Properties predicted by machine learning (not first-principles results).

| crystal | method | remark | W_sep [J/m^2] |
|---|---|---|---|
| CaTiO₃(010) [Pnma]/RuSb₂(110) [Pnnm] | ML-r²SCAN+rVV10 | this method failed a lab check | 0.59 |